We used a machine-learned model to estimate what the named method would give for every value below; these are not calculations or measurements. Some random noise has been added.

Within the estimated HSE06 approximation, the E_bind (neutral defects, isolated defects minus complex) for a C–La defect pair (Cᵢ–La_Si) in elemental silicon takes the value 1.64 eV.
The predicted binding energy (neutral defects, positive = bound) for the sulfur interstitial next to the hydrogen interstitial in diamond-cubic germanium (Fd-3m), using estimated HSE06, is 0.4 eV.
The entry for the $\mathrm{Cu_{Ge}}$–$\mathrm{Ni_{Ge}}$ pair in zincblende Si$_{0.5}$Ge$_{0.5}$ (an ordered alloy) records the estimated HSE06 pair binding energy (isolated defects minus complex) for neutral defects as 0.49 eV.
The estimated HSE06 functional places the interstitial trapping energy (energy before capture minus energy after, neutral charge states throughout) for an interstitial copper atom added to a dopant-vacancy complex of composition C2V in α-Ge at 3.40 eV.
Estimated stepwise interstitial binding energy for the P4V complex in diamond cubic Si (Fd-3m) with the lithium interstitial attached (remark: all defects neutral) (estimated HSE06): 2.5 eV.
With the estimated HSE06 functional, the binding energy (positive if they attract) (between neutral defects) for F on Ge's site next to Fe on Si's site in zinc-blende SiGe (F-43m, an ordered alloy) works out to about 2.5 eV.
Our estimated HSE06 estimate of the E_bind for neutral pair from neutral constituents (energy released on pairing) for the W-O pair (W_Ge–O_Si) in zinc-blende SiGe (chemically ordered alloy) is 2.62 eV.
The estimated HSE06 functional places the pair binding energy (neutral defects, > 0 is attractive) for Re on Si's site next to interstitial vanadium in diamond cubic Si (Fd-3m) at about 2.33 eV.
According to estimated HSE06, the pairing energy for neutral pair from neutral constituents (> 0 is attractive) for the Te–Ta complex (Te_{Ge}–Ta_{i}) in diamond-cubic germanium (Fd-3m) equals 1.14 eV.
Next is a complex of a bromine-for-germanium substitution and a carbon-for-germanium substitution in zinc blende Si0.5Ge0.5 (ordered alloy), where estimated HSE06 puts the binding energy (positive if they attract) (between neutral defects) at 0.4 eV.
